Surrogate-model predictions for materials that may not exist (not simulated directly)

According to ML-r2SCAN with HSE06 band edges, the NbAl3/Ga2AsSb(001) metal-semiconductor junction (remark: this method failed a lab check) has an E_c − E_F at the interface of 0.04 eV.

At the ML-r2SCAN with HSE06 band edges level, the WB2/Ga2AsSb(001) metal-semiconductor junction (remark: this method failed a lab check) shows an E_c − E_F at the interface of 0.05 eV.

According to ML-r2SCAN with HSE06 band edges, the Zr2Rh/ZnO(000-1) metal-semiconductor junction (remark: this method failed a lab check) has an E_c − E_F at the interface of -0.07 eV.

According to ML-r2SCAN with HSE06 band edges, the ZrRu2/3C-SiC(001) metal-semiconductor junction (remark: this method failed a lab check) has an E_c − E_F at the interface of 0.51 eV.

According to ML-r2SCAN with HSE06 band edges, the Zr3Si2/6H-SiC(000-1) metal-semiconductor junction (remark: this method failed a lab check) has an E_c − E_F at the interface of 0.99 eV.

According to ML-r2SCAN with HSE06 band edges, the ZrNi/InP(110) metal-semiconductor junction (remark: this method failed a lab check) has an E_c − E_F at the interface of 0.27 eV.

According to ML-r2SCAN with HSE06 band edges, the Gd5Si3/GaN(0001) metal-semiconductor junction (remark: this method failed a lab check; 4f levels left out) has an E_c − E_F at the interface of 0.46 eV.

According to ML-r2SCAN with HSE06 band edges, the PdPb2/AlN(0001) metal-semiconductor junction (remark: this method failed a lab check) has an E_c − E_F at the interface of 2.30 eV.

At the ML-r2SCAN with HSE06 band edges level, the W5Si3/O-terminated diamond(110) metal-semiconductor junction (remark: this method failed a lab check) shows an E_c − E_F at the interface of 3.23 eV.

At the ML-r2SCAN with HSE06 band edges level, TiNi2Ga on α-Ga2O3(0001) (remark: this method failed a lab check) shows an E_c − E_F at the interface of 0.27 eV.

At the ML-r2SCAN with HSE06 band edges level, the HfAl3/ZnSe(001) metal-semiconductor junction (remark: this method failed a lab check) shows an E_c − E_F at the interface of 0.77 eV.

According to ML-r2SCAN with HSE06 band edges, the TaRh3/Si(001) metal-semiconductor junction, with segregated Bi (remark: this method failed a lab check) has an E_c − E_F at the interface of 0.54 eV.

According to ML-r2SCAN with HSE06 band edges, Hf5Si3 on β-Ga2O3(100) (remark: this method failed a lab check) has an E_c − E_F at the interface of 0.12 eV.

According to ML-r2SCAN with HSE06 band edges, the IrGa/Si(110) metal-semiconductor junction, with segregated B (remark: this method failed a lab check) has an E_c − E_F at the interface of 0.79 eV.

At the ML-r2SCAN with HSE06 band edges level, VRh3 on 3C-SiC(001) (remark: this method failed a lab check) shows an E_c − E_F at the interface of 0.75 eV.

At the ML-r2SCAN with HSE06 band edges level, the NbSi2/GaN(000-1) metal-semiconductor junction (remark: this method failed a lab check) shows an E_c − E_F at the interface of 0.15 eV.

At the ML-r2SCAN with HSE06 band edges level, the Mo3Os/GaSb(001) metal-semiconductor junction (remark: this method failed a lab check) shows an E_c − E_F at the interface of 0.44 eV.

At the ML-r2SCAN with HSE06 band edges level, the GdB2/InGaP2(110) metal-semiconductor junction (remark: this method failed a lab check; 4f levels left out) shows an E_c − E_F at the interface of 0.74 eV.

At the ML-r2SCAN with HSE06 band edges level, the MoNi3/BAs(001) metal-semiconductor junction (remark: this method failed a lab check) shows an E_c − E_F at the interface of 1.39 eV.

At the ML-r2SCAN with HSE06 band edges level, the Nb3Sn/O-terminated diamond(110) metal-semiconductor junction (remark: this method failed a lab check) shows an E_c − E_F at the interface of 3.74 eV.

According to ML-r2SCAN with HSE06 band edges, Pt3Zn on 6H-SiC(0001) (remark: this method failed a lab check) has an E_c − E_F at the interface of 1.64 eV.

At the ML-r2SCAN with HSE06 band edges level, the CoSi/SiGe(001) metal-semiconductor junction (remark: this method failed a lab check) shows an E_c − E_F at the interface of 0.76 eV.

According to ML-r2SCAN with HSE06 band edges, the Ru2B3/AlGaAs2(110) metal-semiconductor junction (remark: this method failed a lab check) has an E_c − E_F at the interface of 0.70 eV.

At the ML-r2SCAN with HSE06 band edges level, the Pt3In/BP(110) metal-semiconductor junction (remark: this method failed a lab check) shows an E_c − E_F at the interface of 1.28 eV.

At the ML-r2SCAN with HSE06 band edges level, the TiGa3/SiGe(001) metal-semiconductor junction (remark: this method failed a lab check) shows an E_c − E_F at the interface of 0.57 eV.

At the ML-r2SCAN with HSE06 band edges level, RhAs on 4H-SiC(000-1) (remark: this method failed a lab check) shows an E_c − E_F at the interface of 1.16 eV.

At the ML-r2SCAN with HSE06 band edges level, V3Si on 4H-SiC(0001) (remark: this method failed a lab check) shows an E_c − E_F at the interface of 0.93 eV.

At the ML-r2SCAN with HSE06 band edges level, the PtPb4/AlP(001) metal-semiconductor junction (remark: this method failed a lab check) shows an E_c − E_F at the interface of 0.85 eV.

At the ML-r2SCAN with HSE06 band edges level, the HfRh/Si(001) metal-semiconductor junction, with segregated F (remark: this method failed a lab check) shows an E_c − E_F at the interface of 0.46 eV.

According to ML-r2SCAN with HSE06 band edges, the NbPt2/AlGaN2(000-1) metal-semiconductor junction (remark: this method failed a lab check) has an E_c − E_F at the interface of 2.13 eV.

At the ML-r2SCAN with HSE06 band edges level, the CaPb3/Ge(111) metal-semiconductor junction (remark: this method failed a lab check) shows an E_c − E_F at the interface of 0.48 eV.

According to ML-r2SCAN with HSE06 band edges, RhSi on Ge(110) (remark: this method failed a lab check) has an E_c − E_F at the interface of 0.61 eV.